{"compound": "SrSb3", "space_group": "P6_3/mmc", "system": "(10-12) surface plane", "method": "ML-r2SCAN", "work function Φ [eV]": 3.88}
{"compound": "TiMnSi2", "space_group": "Immm", "system": "(105) surface", "method": "ML-PBEsol", "γ_surf [J/m²]": 2.39}